About these data: all values are estimated by a machine-learned model of the named method and are neither calculated nor measured. Some random noise has been added.

Next is the Bi(0001)/Al-ended 211 MAX-type V2AlC(0001) boundary decorated with 10.4 atoms of B per square nanometre (remark: this method has passed no lab check, and failed one on pairs that react), where surrogate r2SCAN+rVV10 puts the relaxed film-substrate work of separation at 0.6 J/m².
In surrogate r2SCAN, the relaxed work of adhesion associated with the interface between Mo(110) and rutile-type SiO2(100) containing H at 1.5 atoms per nm² (remark: not checked against measurements) is about 0.46 J/m².
The short answer is that the surrogate r2SCAN+rVV10 relaxed work of adhesion for V(110) bonded to Zr-ended Zr2SnC(0001) (211 MAX structure) with an amount of N equivalent to 0.12 ML in between (remark: this method has passed no lab check, and failed one on pairs that react) is 4.6 J/m².
If you need the work of separation after relaxation for the Au(111)/B-ended CuAl2-type W2B(001) stack with 7.6e14 atoms/cm² of Cr between the layers (remark: this method has passed no lab check, and failed one on pairs that react), surrogate r2SCAN+rVV10 gives 3.4 J/m².
Surrogate r2SCAN work of separation (relaxed, with the impurity staying on whichever surface gives the lower energy) for a film of Ag(001) on Si-ended A15-type V3Si(111) with 12.4 atoms/nm² of O at the interface (remark: not checked against measurements): 0.7 J/m2.
With the surrogate r2SCAN functional, the separation energy per unit area (after relaxation, impurity kept on the side that minimizes the energy) for an overlayer of Cd(0001) on YF3(010) (β-YF3 structure) with C at 3/4 monolayer coverage at the buried interface (remark: not checked against measurements) works out to 0.12 J/m2.
For the separation energy per unit area (after relaxation, impurity kept on the side that minimizes the energy) of CuAu(101) on FeB-type TiSi(210) with 0.59 ML of B between them (remark: not checked against measurements), surrogate r2SCAN yields about 2.0 J/m².
Surrogate r2SCAN+rVV10 | an interface holding a sheet density of 1.1e15 S atoms per cm² between Sc(0001) and Ta-ended CuAl2-type Ta2B(001) (remark: this method has passed no lab check, and failed one on pairs that react) | relaxed work of adhesion | 2.88 J/m2
For the relaxed work of separation (cost per unit area of detaching the film, with the impurity on the more favourable face) for a layer of Ag(001) on a substrate of anti-rutile-type Ti2N(101) with Zr at a coverage of 0.90 ML sandwiched between them (remark: this method has passed no lab check, and failed one on pairs that react), the surrogate r2SCAN+rVV10 value is about 3.2 J/m2.
In this work, the relaxed separation work (lower of the values for leaving the impurity on the film or on the substrate) for the La(111)/HfC(001) (rock salt structure) boundary decorated with a sheet density of 1.0e15 O atoms per cm² (remark: not checked against measurements) at the surrogate r2SCAN level is 1.7 J/m2.
Entry for the interface between In(101) and C-ended W2C(110) (ζ-Fe2N structure) containing a sheet density of 1.1e15 O atoms per cm² (remark: this method has passed no lab check, and failed one on pairs that react): surrogate r2SCAN+rVV10 relaxed adhesion energy (work per area to split the interface, minimized over which surface keeps the impurity) = 1.5 J/m².
Density functional theory with surrogate r2SCAN+rVV10 puts the relaxed separation work for the Cu(111)/SiO2(101) (α-cristobalite structure) junction incorporating 1.2e15 O atoms per square centimetre (remark: this method failed a lab check: a work of adhesion's change between two substrates) at about 0.3 J/m².
Within surrogate r2SCAN, the work of separation for NiAl(110) bonded to ReB2(10-10) (rhenium diboride structure) with 3.5 atoms/nm² of S in between (remark: not checked against measurements) comes to 1.2 J/m².
Checked the surrogate r2SCAN relaxed work of separation for an overlayer of Pd(001) on NbN(001) (rock salt structure) with Cl at an areal density of 4.1 nm^-2 at the buried interface (remark: not checked against measurements) and got about 0.1 J/m2.
When a film of Ca(111) on aluminium diboride-type ScB2(10-11) with N impurities at 5.6e14 cm⁻² at the interface (remark: this method has passed no lab check, and failed one on pairs that react) is treated with surrogate r2SCAN+rVV10, the relaxed film-substrate work of separation is 2.8 J/m2.
